Surrogate-model predictions

Compound; Symmetry; System; Functional; Remark; Result
m-HfO₂; -; Te_O–Beᵢ center; estimated HSE06; shallow levels aren't counted; ε(6+/4+) − Ev 0.93 eV
A-La₂O₃; -; Mg_La–Cuᵢ center; ML-estimated HSE06; shallow levels aren't counted; ε(0/2-) − Ev 4.71 eV
4H-SiC; P63mc; Al on C's site next to Sc on Si's site; surrogate HSE06; shallow levels aren't counted; ε(2+/+) − Ev 0.37 eV
ZnO; -; Ta_Zn–Hᵢ center; ML-predicted HSE06; shallow levels aren't counted; ε(4+/3+) − Ev 1.47 eV
InP; -; Ga_P–La_In center; ML-HSE06; shallow levels aren't counted; ε(0/-) − Ev 0.88 eV
AlN; -; B_Al–P_N center; estimated HSE06; shallow levels aren't counted; ε(2+/+) − Ev 1.06 eV